Surrogate-model predictions

β-Ga2O3 (C2/m), Al on Ga's site next to La on Ga's site; estimated HSE; binding energy E_b (energy cost of separating the pair) for neutral defects: 0.06 eV
magnesium monoxide (Fm-3m), Na-Sn pair (Na_Mg–Sn_Mg); estimated HSE; binding energy E_b (energy cost of separating the pair) for Na_Mg′ + Sn_Mg× → (Na_Mg-Sn_Mg)′: 0.1 eV
4H-SiC (P63mc), Sn on C's site next to interstitial F; ML-predicted HSE (remark: shallow levels aren't counted); triple donor level (3+/2+) below E_c: 3 eV
TiSi2 (Fddd), Zn migration by the vacancy mechanism, C54, on Si's site, paired with a vacancy of Si; ML-r²SCAN; migration barrier: 1.03 eV
alpha-quartz germanium(IV) oxide (P3121), Be-Cl pair (Be_Ge–Cl_O); ML-predicted HSE (remark: shallow levels aren't counted); double donor level (2+/+) above E_v: 0.07 eV
2H-tungsten(IV) selenide (P63/mmc), Na-W pair (Na_W–W_i); ML-estimated HSE (remark: shallow levels aren't counted); double acceptor level (-/2-) below E_c: 0.63 eV
α-quartz silicon(IV) oxide, Sn-N pair (Sn_Si–N_i); surrogate HSE (remark: shallow levels aren't counted); donor level (+/0) above E_v: 2.58 eV
monoclinic hafnium(IV) oxide, Be-Cr pair (Be_Hf–Cr_i); surrogate HSE (remark: shallow levels aren't counted); double donor level (2+/+) above E_v: 1.72 eV
wurtzite ZnO (P63mc), Si on O's site next to Ti on Zn's site; ML-predicted HSE (remark: shallow levels aren't counted); transition level (4+/2+) above E_v: 0.17 eV
zinc-blende aluminium arsenide, diffusion of interstitial Si, q=-2; ML-predicted r²SCAN; migration barrier: 1.03 eV
hexagonal lanthanum sesquioxide (P-3m1), Be-Be pair (Be_La–Be_La); ML-estimated HSE; binding energy E_b (energy cost of separating the pair) for Fermi energy at mid-gap: 0.14 eV
zinc-blende GaSb (F-43m), Sc on Ga's site next to interstitial Sb; ML-estimated HSE; binding energy E_b (energy cost of separating the pair) for Sc_Ga× + Sb_i× → (Sc_Ga-Sb_i)×: 0.31 eV
ordered Hf0.5Zr0.5O2 (Pc), C-Fe pair (C_O–Fe_i), alloy with ordered site occupancy; ML-estimated HSE; binding energy E_b (energy cost of separating the pair) for neutral defects: 2.28 eV
h-BN (P63/mmc), Cu on B's site next to a vacancy of N; ML-predicted HSE; binding energy E_b (energy cost of separating the pair) for Cu_B′ + Vac_N• → (Cu_B-Vac_N)×: 4.66 eV
zinc-blende gallium monoarsenide (F-43m), In-N pair (In_Ga–N_i); estimated HSE; binding energy E_b (energy cost of separating the pair) for In_Ga× + N_i× → (In_Ga-N_i)×: 0.09 eV
β-trisilicon tetranitride, nitrogen divacancy (Vac_N–Vac_N); estimated HSE (remark: shallow levels aren't counted); triple acceptor level (2-/3-) above E_v: 5.35 eV
α-gallium mononitride, Li-Cu pair (Li_Ga–Cu_i); estimated HSE (remark: shallow levels aren't counted); acceptor level (0/-) above E_v: 1.78 eV
cubic diamond (carbon), Au-O pair (Au_C–O_i); ML-predicted HSE; binding energy E_b (energy cost of separating the pair) for neutral defects: 2.68 eV
alpha-aluminum(III) oxide (R-3c), Ga-Zn pair (Ga_O–Zn_Al); ML-HSE (remark: shallow levels aren't counted); double acceptor level (-/2-) above E_v: 4.85 eV
rutile titanium(IV) oxide, diffusion of O-site Br via O vacancies, q=+3; estimated HSE; migration barrier: 1.82 eV
c-elemental silicon, Fe-K pair (Fe_i–K_i); ML-estimated HSE; binding energy E_b (energy cost of separating the pair) for Fe_i• + K_i• → (Fe_i-K_i)••: -0.2 eV
tetragonal SrTiO3 (I4/mcm), Al on Sr's site next to Se on O's site; ML-estimated HSE (remark: shallow levels aren't counted); transition level (7+/5+) above E_v: 0.63 eV
hafnium(IV) silicate (I41/amd), Fe-Si pair (Fe_Si–Si_Hf); ML-predicted HSE (remark: shallow levels aren't counted); donor level (+/0) below E_c: 6.08 eV
wurtzite aluminium nitride (P63mc), Lu-Si pair (Lu_Al–Si_Al); estimated HSE (remark: shallow levels aren't counted); donor level (+/0) above E_v: 5.22 eV